Estimated by a model fitted to DFT

wurtzite GaN in No. 186, V_{N}–S_{N} center
functional: ML-HSE06 hybrid DFT
remark: shallow levels aren't counted
double donor level (2+/+) above E_v: 2.43 eV